Predictions of a model fitted to DFT (not first-principles results).

ML-r2SCAN run on N-terminated diamond (100)/ScRu interface finished: γ_int = 1.4 J/m2
ML-r2SCAN run on CdS (0001)/V₃B₂ interface finished: γ_int = 0.8 J/m2
ML-r2SCAN run on β-Ga₂O₃ (100)/YPt₂ interface finished: γ_int = -1.6 J/m2
ML-r2SCAN run on BeTe (001)/TiIr interface finished: γ_int = 0.9 J/m2
ML-r2SCAN run on ZnSe (001)/ScGa interface finished: γ_int = -1.0 J/m2
ML-r2SCAN run on HfRh3 on AlGaN2(10-10) finished: γ_int = 1.6 J/m2
ML-r2SCAN run on AlGaN₂ (101̄0)/YAg interface finished: γ_int = -0.9 J/m2
ML-r2SCAN run on HfGa2 on Ga2AsSb(001) finished: γ_int = 0.8 J/m2
ML-r2SCAN run on NbH2 on InGaAs2(001) finished: γ_int = 1.0 J/m2
ML-r2SCAN run on CdZnTe₂ (110)/NbNi₃ interface finished: γ_int = 1.1 J/m2
ML-r2SCAN run on VN on In2AsP(110) finished: γ_int = 1.0 J/m2
ML-r2SCAN run on AlP (001)/Zr₃In interface finished: γ_int = -0.1 J/m2
ML-r2SCAN run on F-terminated diamond (100)/NiZn interface finished: γ_int = -2.9 J/m2
ML-r2SCAN run on Si (110)/Zr₅Te₄ interface, with segregated Ti finished: γ_int = 0.4 J/m2
ML-r2SCAN run on CdSe (0001)/YSe interface finished: γ_int = -1.0 J/m2
ML-r2SCAN run on AlP (001)/RuZn₃ interface finished: γ_int = 0.9 J/m2
ML-r2SCAN run on GaP (110)/PtIn₂ interface finished: γ_int = 1.1 J/m2
ML-r2SCAN run on O-terminated diamond (111)/Zr₅Te₄ interface finished: γ_int = -5.6 J/m2
ML-r2SCAN run on Si (111)/HfC interface finished: γ_int = 1.1 J/m2
ML-r2SCAN run on 3C-SiC (100)/TiCu interface finished: γ_int = 1.0 J/m2
ML-r2SCAN run on VB2 on InP(001) finished: γ_int = 1.5 J/m2
ML-r2SCAN run on Ti3Pt5 on Si(110), with segregated B finished: γ_int = 0.5 J/m2
ML-r2SCAN run on InGaP₂ (110)/Ag₃Sn interface finished: γ_int = 0.6 J/m2
ML-r2SCAN run on InAs (110)/Hf₂Ni interface finished: γ_int = -0.1 J/m2